According to ML-r2SCAN+rVV10, Y4SbGeSe2 (P2/m) has a sunlight absorbed by an opaque piece of 63.1 %.
At the ML-r2SCAN level, Sr3In4Ge4 (Immm) shows a sunlight absorbed by an opaque piece of 40.8 %.
According to ML-r2SCAN, Ru5AuBi4 (I4) has a sunlight absorbed by an opaque piece of 41.5 %.
According to ML-r2SCAN, La5Pd5Au2 (C2/m) has a sunlight absorbed by an opaque piece of 46.0 %.
According to ML-r2SCAN, YNiAu11 (R3m) has a sunlight absorbed by an opaque piece of 32.6 %.
According to ML-r2SCAN, HfRh3Ir2 (C2/m) has a sunlight absorbed by an opaque piece of 29.6 %.
According to ML-r2SCAN, Ca4C2SSe (P-6m2) has a sunlight absorbed by an opaque piece of 71.9 %.
At the ML-r2SCAN level, Er2Ca2Ru (I4/mmm) shows a sunlight absorbed by an opaque piece of 41.3 %.